Values estimated by a neural network (not calculations).

CsYMo2O8 (P-3m1, no. 164) by ML-r²SCAN shifted to the HSE06 gap => ordinary-ray index of refraction at a wavelength of 589 nm 1.79
K2WCl6 (I4/mmm) by ML-r²SCAN+U+rVV10 shifted to the HSE06 gap => ordinary-ray index of refraction at a wavelength of 589 nm 1.97
Ti2O3S (P4/nmm, no. 129) by ML-r²SCAN shifted to the HSE06 gap => ordinary-ray index of refraction at a wavelength of 589 nm 3.37
NbOCl3 (P-421m) by ML-r²SCAN+rVV10 shifted to the HSE06 gap => ordinary-ray index of refraction at a wavelength of 589 nm 2.12
Ag3Sc3ZrS8 (R-3m, no. 166) by ML-r²SCAN shifted to the HSE06 gap => ordinary-ray index of refraction at a wavelength of 589 nm 3.00
CsBa2Cr2F11 (I4/mmm, no. 139) by ML-r²SCAN+U shifted to the HSE06 gap => ordinary-ray index of refraction at a wavelength of 589 nm 1.50
La3CoSiTe7 (P6_3, no. 173) by ML-r²SCAN shifted to the HSE06 gap => ordinary-ray index of refraction at a wavelength of 589 nm 3.71
SrLiSeCl (R-3m, no. 166) by ML-r²SCAN+rVV10 shifted to the HSE06 gap => ordinary-ray index of refraction at a wavelength of 589 nm 1.97
MnSc3(SO4)6 (R3, no. 146) by ML-r²SCAN+U shifted to the HSE06 gap => ordinary-ray index of refraction at a wavelength of 589 nm 1.64
GeOS (P-4, no. 81) by ML-r²SCAN shifted to the HSE06 gap => ordinary-ray index of refraction at a wavelength of 589 nm 2.05
CuGaBr4 (P-42c, no. 112) by ML-r²SCAN shifted to the HSE06 gap => ordinary-ray index of refraction at a wavelength of 589 nm 1.98
Ba3GeSe5 (I4/mcm) by ML-r²SCAN+rVV10 shifted to the HSE06 gap => ordinary-ray index of refraction at a wavelength of 589 nm 2.63
Ba2CaGeI8 (P4/mmm, no. 123) by ML-r²SCAN+rVV10 shifted to the HSE06 gap => ordinary-ray index of refraction at a wavelength of 589 nm 2.38
AuScS2 (R-3m, no. 166) by ML-r²SCAN+rVV10 shifted to the HSE06 gap => ordinary-ray index of refraction at a wavelength of 589 nm 2.63
KAgIn2Te4 (I-4, no. 82) by ML-r²SCAN+rVV10 shifted to the HSE06 gap => ordinary-ray index of refraction at a wavelength of 589 nm 3.26
AgLiIrF6 (P-31c, no. 163) by ML-r²SCAN shifted to the HSE06 gap => ordinary-ray index of refraction at a wavelength of 589 nm 1.76
BiCa2AlO6 (R3) by ML-r²SCAN shifted to the HSE06 gap => ordinary-ray index of refraction at a wavelength of 589 nm 2.07
SrPtTeO6 (P312, no. 149) by ML-r²SCAN shifted to the HSE06 gap => ordinary-ray index of refraction at a wavelength of 589 nm 2.11
K3O(PO2) (I4cm, no. 108) by ML-r²SCAN shifted to the HSE06 gap => ordinary-ray index of refraction at a wavelength of 589 nm 1.74
Pa2O4S (R-3m, no. 166) by ML-r²SCAN shifted to the HSE06 gap+SOC => ordinary-ray index of refraction at a wavelength of 589 nm 3.28
Cs12MnCuTe4S4 (P6_3mc, no. 186) by ML-r²SCAN+rVV10 shifted to the HSE06 gap => ordinary-ray index of refraction at a wavelength of 589 nm 2.17
Tl2RhIO6 (R-3) by ML-r²SCAN shifted to the HSE06 gap => ordinary-ray index of refraction at a wavelength of 589 nm 2.75
RbNiInCl6 (P312) by ML-r²SCAN+U+rVV10 shifted to the HSE06 gap => ordinary-ray index of refraction at a wavelength of 589 nm 1.73
Cs2SrPu2O7 (I4/mmm, no. 139) by ML-r²SCAN shifted to the HSE06 gap => ordinary-ray index of refraction at a wavelength of 589 nm 2.10